Within ML-r2SCAN meta-GGA, As1 Cu1 S1 Si1 [R3m, #160] (remark: without LO-TO splitting) is found to have a highest zone-center phonon of 512 cm⁻¹. Ba4 La1 O6 Se6 Sr3 [P1, #1] was studied in ML-r²SCAN+U (remark: without LO-TO splitting), where its highest zone-center phonon equals 575 cm⁻¹. PmInCuS4 [P-1] was studied in ML-r2SCAN meta-GGA (remark: without LO-TO splitting), where its highest zone-center phonon equals 361 cm⁻¹. O9 Pb3 Th1 Ti2 [Cm, #8] was studied in ML-r2SCAN meta-GGA (remark: without LO-TO splitting), where its highest zone-center phonon equals 758 cm⁻¹.